Surrogate-model predictions

According to surrogate r²SCAN+rVV10, the Zr (0001)–ZrN (110) interface (remark: this method has passed no lab check, and failed one on pairs that react) has a separation work of 3.93 J m⁻².
At the surrogate r²SCAN+rVV10 level, monoclinic TaTe2 (20-1) deposited on tetragonal Nb5Si3 (110) shows an ideal work of separation (W_sep) of 1.89 J m⁻².
At the surrogate r²SCAN+rVV10 level, the CuZn (110)–α-cristobalite-structured SiO2 (001) interface (remark: this method failed a lab check: a work of adhesion's change between two substrates) shows a separation work of 1.51 J m⁻².
According to surrogate r²SCAN+rVV10, orthorhombic Ru4Si3 (001) deposited on cubic BaTe (100) (remark: this method failed a lab check: work of separation) has an ideal work of separation (W_sep) of 1.29 J m⁻².
At the surrogate r²SCAN+rVV10 level, cubic KCl (100) deposited on cubic InAs (110) shows an ideal work of separation (W_sep) of 0.21 J m⁻².
At the surrogate r²SCAN+rVV10 level, cubic Au (100) deposited on rhombohedral CaPdF6 (11-20) (remark: this method failed a lab check: work of separation) shows an ideal work of separation (W_sep) of 1 J m⁻².
At the surrogate r²SCAN+rVV10 level, Fm-3m PtIn2(111) on Pm-3m YMg(110) shows an ideal work of separation (W_sep) of 1.99 J m⁻².
At the surrogate r²SCAN+rVV10 level, hexagonal PtSb (10-11) deposited on orthorhombic WTe2 (001) shows an ideal work of separation (W_sep) of 0.99 J m⁻².